Estimated by a model fitted to DFT

Calculations on P6<sub>3</sub>/mmc Co (0001)/Pm-3m BaMoO<sub>3</sub> (100) with estimated r2SCAN+rVV10 yield an ideal work of separation (W<sub>sep</sub>) of 2.27 J/m2.